Estimated by a model fitted to DFT

{"formula": "ZB InP", "case": "interstitial Co next to interstitial O", "xc": "ML-estimated HSE06", "remark": "shallow levels aren't counted", "transition level above valence band (+2/+1) [eV]": 0.26}